Q: What does ML-r2SCAN+rVV10 give for body-centered cubic Li (110) grown on monoclinic Ta2O5 (100) (remark: this method failed a lab check)?
A: The separation work is 1.72 J/m².

Task: estimate the ML-r2SCAN+rVV10 result for cubic CaF2 (111) grown on orthorhombic ScAlN2 (110) [wurtzite (10-10)], fit 2 (remark: this method failed a lab check).
Answer: separation work 1.15 J/m²

Task: estimate the ML-r2SCAN+rVV10 result for CsCl-type ErMg (100) grown on orthorhombic Sr3As4 (010) (remark: this method failed a lab check).
Answer: separation work 2.13 J/m²

Q: What does ML-r2SCAN+rVV10 give for trigonal MgCl2 (0001) grown on trigonal SnO2 (0001) (remark: this method failed a lab check)?
A: The separation work is 0.20 J/m².